SrSnO₃–SrZr₀.₂₅Ti₀.₇₅O₃ heterointerface on SrSnO₃(001) by an ML model of a dielectric-dependent hybrid + spin-orbit coupling (remark: this method failed a lab check) → CBM of SrZr₀.₂₅Ti₀.₇₅O₃ relative to SrSnO₃ 0.08 eV
NaSbO₃–LaScO₃ heterointerface on Y₀.₅Bi₀.₅ScO₃(001) by an ML model of a dielectric-dependent hybrid + spin-orbit coupling (remark: this method failed a lab check) → CBM of LaScO₃ relative to NaSbO₃ 3.82 eV
BaTiO₃–LaGa₀.₅Sc₀.₅O₃ heterointerface on GdScO₃(001) by an ML model of a dielectric-dependent hybrid + spin-orbit coupling (remark: this method failed a lab check) → CBM of LaGa₀.₅Sc₀.₅O₃ relative to BaTiO₃ 3.11 eV
BiLuO₃–La₀.₅Bi₀.₅In₀.₅Y₀.₅O₃ heterointerface on NdScO₃(001) by an ML model of a dielectric-dependent hybrid + spin-orbit coupling (remark: this method failed a lab check) → CBM of La₀.₅Bi₀.₅In₀.₅Y₀.₅O₃ relative to BiLuO₃ 0.27 eV